Machine-learning estimates:

ML-r²SCAN+rVV10 predicts that P6/mmm AlB2(0001) on R-3m RbSmO2(10-14) (remark: this method failed a lab check) has a work of separation of 1.1 J/m². ML-r²SCAN+rVV10 predicts that a HfSiO₄(110)/CuAlTe₂(110) stack, coincidence cell 2 (remark: this method failed a lab check) has a work of separation of 0.6 J/m². ML-r²SCAN+rVV10 gives an In(101)/Pt(111) stack (remark: this method failed a lab check) a work of separation of 3.1 J/m². ML-r²SCAN+rVV10 gives a TiSe(10-10)/RbLuSe₂(10-14) stack (remark: this method failed a lab check) a work of separation of 0.4 J/m². ML-r²SCAN+rVV10 predicts that a NaScO₂(0001)/PbSe(100) stack (remark: this method failed a lab check) has a work of separation of 0.5 J/m². ML-r²SCAN+rVV10 gives an Al(100)/Sr₄P₂O(101) stack (remark: this method failed a lab check) a work of separation of 1.1 J/m². ML-r²SCAN+rVV10 predicts that a KN₃(001)/Ta₂Si(101) stack, coincidence cell 2 (remark: this method failed a lab check) has a work of separation of 2.1 J/m². ML-r²SCAN+rVV10 predicts that a PdSb₂(100)/Cu₃TaSe₄(110) stack (remark: this method failed a lab check) has a work of separation of 0.6 J/m².